Machine-learning estimates, not calculations

[estimated r2SCAN+rVV10] Al₃Sc(111) coating on Ta-terminated Ta₂N(0001) (remark: this method has passed no lab check, and failed one on pairs that react): ideal work of separation = 4.47 J m-2